Surrogate-model predictions

estimated r²SCAN+rVV10 run on cubic yttrium dodecaboride (110) on hexagonal tungsten mononitride (0001) finished: ideal work of separation = 5.59 J m-2
estimated r²SCAN+rVV10 run on cubic copper(110) on tetragonal Ba2OTe(001) (remark: this method failed a lab check: work of separation) finished: ideal work of separation = 0.82 J m-2
estimated r²SCAN+rVV10 run on cubic scandium trialuminide (110) on hexagonal Zr5Al3C(10-10) finished: ideal work of separation = 2.49 J m-2
estimated r²SCAN+rVV10 run on cubic rhodium(111) on cubic ScNi2(111) finished: ideal work of separation = 4.77 J m-2
estimated r²SCAN+rVV10 run on tetragonal V8N(110) on cubic strontium sulfide (100) (remark: this method failed a lab check: work of separation) finished: ideal work of separation = 1.32 J m-2
estimated r²SCAN+rVV10 run on W(110) on VB(101) (CrB structure) (remark: this method has passed no lab check, and failed one on pairs that react) finished: ideal work of separation = 4.97 J m-2
estimated r²SCAN+rVV10 run on cubic palladium(100) on orthorhombic bismuth indate (100) (remark: this method failed a lab check: work of separation) finished: ideal work of separation = 1.65 J m-2
estimated r²SCAN+rVV10 run on cubic yttrium dodecaboride (100) on cubic YAg(100) finished: ideal work of separation = 3.97 J m-2
estimated r²SCAN+rVV10 run on tetragonal tin(110) on tetragonal titanium trialuminide (112) finished: ideal work of separation = 1.74 J m-2
estimated r²SCAN+rVV10 run on tetragonal Ti5Si4(100) on rhombohedral strontium nitride iodide (0001) (remark: this method failed a lab check: work of separation) finished: ideal work of separation = 0.76 J m-2
estimated r²SCAN+rVV10 run on rhombohedral titanium(III) oxide (11-20) on cubic niobium(110) finished: ideal work of separation = 2.9 J m-2
estimated r²SCAN+rVV10 run on cubic cuprous oxide (111) on tetragonal SrAu2O4(100) finished: ideal work of separation = 2.17 J m-2